Surrogate-model predictions

We ran ML-DFT-HSE06 on an In–Al defect pair (In(Ge)–Al(Ge)) in Ge and found that its binding energy Eb (positive = bound) for (Al(Ge)-In(Ge))[-1] from Al(Ge)[-1] + In(Ge)[-1] + h⁺ is -0.27 eV.